These calculated values have been blurred a little, so none is exact

formula  case  theory  remark  result
Hf0.5Zr0.5O2 in hafnia's polar orthorhombic form, with Hf and Zr in alternate (001) planes  Ga_Hf-Sc_Hf pair  approximate HSE06  the host may rearrange around Ga_Hf–Sc_Hf(0)  charge transition level (0/-2) below the conduction band minimum 4.53 eV
wurtzite GaN  1NN complex of Mg substituting for Ga with P occupying one N site  approximate HSE06  Mg_Ga–P_N can rearrange into a lower defect  ε(0/-1) measured down from the conduction band edge 1.98 eV
α-quartz SiO2  P_Si substitutional defect in the first coordination shell of Ga occupying one Si site  approximate HSE06  -  +1/0 transition level relative to the CBM (downward) 7.36 eV